1. a-Ta0.6Hf0.4Te2.3/GaN interface: ML-r2SCAN with hybrid band edges (remark: a learned potential made the glass; this method failed a lab check) CBO (Ta0.6Hf0.4Te2.3 relative to GaN) 0.9 eV
2. a-Al0.6Hf0.4O1.24N0.31/Si interface: ML-r2SCAN with hybrid band edges (remark: a learned potential made the glass; this method failed a lab check) CBO (Al0.6Hf0.4O1.24N0.31 relative to Si) 1.3 eV
3. a-Al0.8Ti0.2O1.6/4H-SiC interface: ML-r2SCAN with hybrid band edges (remark: a learned potential made the glass; this method failed a lab check) CBO (Al0.8Ti0.2O1.6 relative to 4H-SiC) 0.5 eV
4. amorphous Al2Ca2O5 on Si3Ge: ML-r2SCAN with hybrid band edges (remark: a learned potential made the glass; this method failed a lab check) CBO (Al2Ca2O5 relative to Si3Ge) 2.0 eV
5. amorphous Hf0.6Zn0.4O1.6 on monolayer WS2: ML-r2SCAN with hybrid band edges (remark: a learned potential made the glass; this method failed a lab check) CBO (Hf0.6Zn0.4O1.6 relative to WS2) 1.6 eV
6. a-Al2Hf2O7/In2AsP interface: ML-r2SCAN with hybrid band edges (remark: a learned potential made the glass; this method failed a lab check) CBO (Al2Hf2O7 relative to In2AsP) 3.3 eV
7. a-Al0.6Si0.4O1.24N0.31/4H-SiC interface: ML-r2SCAN with hybrid band edges (remark: a learned potential made the glass; this method failed a lab check) CBO (Al0.6Si0.4O1.24N0.31 relative to 4H-SiC) 1.4 eV
8. amorphous In0.8Al0.2O1.5 on 4H-SiC: ML-r2SCAN with hybrid band edges (remark: a learned potential made the glass; this method failed a lab check) CBO (In0.8Al0.2O1.5 relative to 4H-SiC) -1.8 eV